LuH₄VBAl₂O₈(OH) (P2₁/c) by ML-r²SCAN+U => Poisson coefficient 0.259
Y6HgSi2S14 (P3) by ML-r2SCAN => effective mass of the hole polaron 2.98 mₑ
UY₃Pd₁₂ (P-3) by ML-r2SCAN => reflectivity for light of wavelength 633 nm 49.6 %
Al₅V₄In₅Co₄Ir₂ (P3) by ML-r2SCAN => imaginary part of the interband dielectric function at 3 eV 17.4